Learned estimates of DFT results for known or invented materials.

compound & functional & remark & electron barrier from the first layer into the second [eV] \\
\hline
Ge/In0.375Al0.625As0.4375P0.5625, strained to InP (001) & ML-HSE06+SOC & this method failed a lab check & 0.45 \\
Hg0.0625Zn0.9375S0.1875Se0.8125/InxAl1−xP (x = 0.3125), strained to Si0.375Ge0.625 (001) & ML-HSE06+SOC & this method failed a lab check & 0.08 \\
AlAs1−xSbx (x = 0.3125)/GaAs1−xSbx (x = 0.875), strained to GaAs (001) & ML-HSE06+SOC & this method failed a lab check & 0.19 \\
In0.9375Ga0.0625As0.9375Sb0.0625/In0.25Al0.75As0.75Sb0.25 on InP(001) & ML-HSE06+SOC & this method failed a lab check & 1.08 \\
GaSb/In0.125Al0.875As0.25Sb0.75, strained to In0.875Al0.125As (001) & ML-HSE06+SOC & this method failed a lab check & 0.25 \\
In0.5625Ga0.4375As0.625P0.375/AlAs1−xSbx (x = 0.25), strained to InP (001) & ML-HSE06+SOC & this method failed a lab check & 0.55 \\
In0.625Al0.25Ga0.125As/InP, strained to GaSb (001) & ML-HSE06+SOC & this method failed a lab check & 0.16 \\
Al0.75Ga0.25As0.4375P0.5625/InxAl1−xP (x = 0.125), strained to GaAs (001) & ML-HSE06+SOC & this method failed a lab check & -0.18 \\
Al0.0625Ga0.9375As0.8125Sb0.1875/In0.6875Al0.1875Ga0.125P on InP(001) & ML-HSE06+SOC & this method failed a lab check & 0.28 \\
In0.8125Ga0.1875As0.4375P0.5625/GaAs1−xSbx (x = 0.8125), strained to InP (110) & ML-HSE06+SOC & this method failed a lab check & 0.54 \\
InP/InAs1−xPx (x = 0.3125), strained to GaAs (001) & ML-HSE06+SOC & this method failed a lab check & -0.30 \\
CdSe/Zn0.1875Mg0.8125Se0.125Te0.875, strained to CdTe (110) & ML-HSE06+SOC & this method failed a lab check & 1.46 \\
Si0.0625Ge0.9375/Si0.5Ge0.5 on GaAs(001) & ML-HSE06+SOC & this method failed a lab check & -0.28 \\
Al0.6875Ga0.3125As/InP on InP(001) & ML-HSE06+SOC & this method failed a lab check & -0.43 \\
CdTe/In0.4375Al0.5625As0.6875Sb0.3125 on In0.125Al0.875Sb(001) & ML-HSE06+SOC & this method failed a lab check & -0.24 \\
AlAs1−xSbx (x = 0.8125)/In0.8125Al0.1875As0.6875P0.3125, strained to InAs (001) & ML-HSE06+SOC & this method failed a lab check & -0.93 \\
MgS0.375Se0.625/MgS0.4375Se0.5625 on InP(001) & ML-HSE06+SOC & this method failed a lab check & 0.02 \\
In0.3125Ga0.6875As0.75P0.25/In0.0625Al0.3125Ga0.625As, strained to GaAs (001) & ML-HSE06+SOC & this method failed a lab check & 0.35 \\
AlxGa1−xN (x = 0.125)/InxGa1−xN (x = 0.1875), strained to ZnO (0001) & ML-HSE06+SOC & this method failed a lab check & -0.60 \\
In0.75Ga0.25As0.375P0.625/InxAl1−xP (x = 0.5625), strained to GaAs0.9375P0.0625 (001) & ML-HSE06+SOC & this method failed a lab check & 0.45 \\
Al0.0625Ga0.9375As0.0625Sb0.9375/InxAl1−xP (x = 0.875), strained to CdS0.4375Se0.5625 (110) & ML-HSE06+SOC & this method failed a lab check & -0.50 \\
In0.25Al0.625Ga0.125N/AlN, strained to GaN (0001) & ML-HSE06+SOC & this method failed a lab check & 1.41 \\
In0.9375Al0.0625As0.375P0.625/AlAs0.875Sb0.125 on InP(001) & ML-HSE06+SOC & this method failed a lab check & 0.45 \\
In0.1875Ga0.8125As0.5Sb0.5/In0.125Al0.25Ga0.625As0.0625P0.0625Sb0.875 on InP(110) & ML-HSE06+SOC & this method failed a lab check & 0.33 \\